compound	symmetry	theory	remark	result
orthorhombic CaTeSe3	Pnma, orthorhombic	ML-r2SCAN + spin-orbit coupling	-	conduction-electron spin splitting 0 meV
monoclinic Sr3Sc2P4	C2/c, monoclinic	ML-DFT (r2SCAN)	-	average phonon frequency ⟨ω⟩ 185 cm⁻¹
tetragonal CrSr4	I4/m, tetragonal	ML-DFT (r2SCAN)	-	root-mean-square Fermi velocity 3.1 ×10⁵ m/s
monoclinic AgNaCO3	C2/c, monoclinic	ML-DFT (r2SCAN)	-	net spin moment 0.00 μB per atom
monoclinic ZnGaSeS	Cc, monoclinic	ML-DFT (r2SCAN)	-	longitudinal piezoelectric e constant maximised over direction 0.1 C m⁻²
triclinic Sb2Pt9	P-1, triclinic	ML-r2SCAN+rVV10	-	stiffness coefficient c66 54 GPa
Na6U2Te4O21	P-1	ML-r2SCAN shifted to the HSE06 gap + spin-orbit coupling	-	RI at 589 nm 1.9
vanadium(110) bonded to cadmium fluoride (111)	-	ML-r2SCAN+rVV10	this method failed a lab check	work of adhesion (lesser of the work of separation and twice the metal surface energy) 2.0 J m⁻²
Ga2Rh4Pt2B	I4/mmm	ML-DFT (r2SCAN)	-	predicted band gap including spin-orbit coupling 0.0 eV
tetragonal YSnOMo2	P4/nmm, tetragonal	ML-r2SCAN+rVV10	-	minimum plasma energy ħω_p 1.4 eV
tetragonal Ta4CuGe	P4/mcc, tetragonal	ML-DFT (r2SCAN)	-	avg. Im ε_inter for λ from 800 to 2500 nm 34
rhombohedral La2PbAl	R3m, rhombohedral	ML-DFT (r2SCAN)	-	reflectance dip wavelength 565 nm
BiBa3Os2O9	P63/mmc	ML-DFT (r2SCAN)	-	magnon bandwidth 75 meV
Co8Mg	Fm-3m	ML-DFT (r2SCAN)	-	cohesive energy (E_coh) 4.3 eV/atom
triclinic ZnGa2Te2S2	P1, triclinic	ML-DFT (r2SCAN)	-	stiffness coefficient c12 30 GPa
orthorhombic CaZr5Pt6	Immm, orthorhombic	ML-DFT (r2SCAN)	-	volume 19 A^3/atom